Estimates, from a fitted model

Table. ML-estimated Debye temperature [K].
Cu3GePt: 270
CaTlCu4 (No. 216): 250
NbVTe2: 240
EuOs2 (No. 194): 210
TcSb4: 280
K0.51Li0.49VO3: 330
SmAgTe2: 180
LiCo3Ru4O12: 490
Nb0.8Zr0.2: 240
CaB2H14As2: 300
Mg0.4Nb0.6: 330
LaCuGe3: 300
S2GePd (No. 216): 280
Fe8Cu5: 370
AgTe2: 170
Hg0.6Co0.4Sb2S4 (No. 62): 200
La0.55Sc0.45: 190
LuH1.96O0.001N0.019: 370
LuNiIn4Ge2: 230
BaCo3In2: 240
Ni4P3: 440
NdBe13: 900
Hf0.2Zr0.8: 250
Pt0.9Co0.1: 260
SrCeGa4NiO10: 430
TbZn0.074Cd0.666Bi1.9 (No. 129): 160
Sr2CuTe0.74S0.26O6: 390
LiN: 580
Cd2C (No. 225): 290
GdPt4P2: 220
Al2ZnGeAs4: 350
La0.4Ho0.6Au0.936Sb2: 210